Values estimated by a neural network (not simulated directly)

[ML-r2SCAN+rVV10] orthorhombic Cs₃InBi₂ intermetallic (No. 72): estimated minimum direct band gap with spin-orbit coupling = 0.22 eV
[ML-r2SCAN meta-GGA] tetragonal Ba₂Mg₅Ga₃GeRh (No. 99): smallest principal Drude plasma energy ħω_p = 2.45 eV
[ML-r2SCAN meta-GGA] trigonal Sc₄Sn₂CP (No. 164): v_l = 5.87 km/s
[ML-r2SCAN+U] Zn3B7O13Cl (R3c), at 300 K: lattice component of thermal conductivity (κ_l) = 9.5 W m-1 K-1
[ML-r2SCAN meta-GGA] orthorhombic Fe₁₂Ir₂Pd₅Pt₅ intermetallic (No. 71): spectral reflectance R(λ) at 450 nm = 59.7 %
[ML-r2SCAN+rVV10] orthorhombic Co₆Ge₇Cl (No. 59): density = 7.65 g/cm³
[ML-r2SCAN+rVV10] film of Zr₃AlN (001) on NaHoS₂ (10-14): dipole potential step across the interface = 0.78 eV
[ML-r2SCAN meta-GGA] orthorhombic LaCu₅Ir₂ intermetallic (No. 71): ρ_0λ product = 15.8 ×10⁻¹⁶ Ω m²
[ML-r2SCAN and r2SCAN+rVV10] tetragonal rubidium tetrachlorozincate (No. 139): reflectance in the transparent region below the gap = 0.0593
[ML-r2SCAN meta-GGA] orthorhombic CaPd₂Au₁₀ intermetallic (No. 69): absorptive part of the interband relative permittivity at 3 eV = 10.0
[ML-r2SCAN meta-GGA] tetragonal Zr₂WZn intermetallic (No. 123): density = 9.6 g/cm³
[ML-r2SCAN+rVV10] a-Ag–Sb–S (24 at.% Ag, 5 at.% Sb and 71 at.% S) (remark: a learned potential made the glass): mean bond distance = 2.448 angstrom
[ML-r2SCAN+rVV10] Pm-3m BaZrO3(100) on Ima2 Ca2Al2O5(010): dipole potential step across the interface = -0.88 eV
[ML-r2SCAN meta-GGA] Sr2Nb2O7 (Cmc21): largest longitudinal piezoelectric charge coefficient = 27.7 pC/N
[ML-r2SCAN meta-GGA] Ag4GaSc (C222): maximum plasma energy ħω_p = 4.63 eV
[ML-r2SCAN+U] rhombohedral Sr₂MnPdO₆ (strontium manganese palladium oxide) (No. 148): bulk modulus (K) = 164 GPa
[ML-r2SCAN meta-GGA] trigonal Sc₃Zn₈Ni₃Sb₄Au₄ (No. 156): optical absorption per unit volume of a small spherical particle in water between 400 and 700 nm = 13.3 μm²/μm³
[ML-r2SCAN meta-GGA] triclinic K₃Ag₂Ge₃H₃O₃F₁₆ (No. 1): formation energy with SOC = -2.27 eV atom⁻¹
[ML-r2SCAN meta-GGA] rhombohedral Mn₃Pt₂S₂ (manganese platinum sulfide) (No. 166): formation energy with SOC = -0.68 eV atom⁻¹
[ML-r2SCAN meta-GGA] orthorhombic Y₆Zn₅Mg intermetallic (No. 65): width of the photon-energy range with hyperbolic dispersion = 0.000 eV
[ML-r2SCAN meta-GGA] tetragonal Pt₂VMg intermetallic (No. 123): cell volume per atom = 14.9 A^3/atom
[ML-r2SCAN meta-GGA] tetragonal Rh₄AgZnGa₂ intermetallic (No. 123): negative of the ratio of the real to the imaginary part of the permittivity at 633 nm = 0.05
[ML-r2SCAN meta-GGA] orthorhombic ScMg₅Ga₆ intermetallic (No. 71): absorptive part of the interband relative permittivity at 1 eV = 48.8
[ML-r2SCAN meta-GGA] triclinic C₁₈H₁₅N₃O₄ (No. 2): r²SCAN energy gap without spin-orbit interaction = 2.39 eV